{"compound": "K3TbSi3O8(OH)2", "space_group": "Pnma", "method": "ML-r2SCAN", "remark": "4f levels left out", "estimated band gap [eV]": 5.28}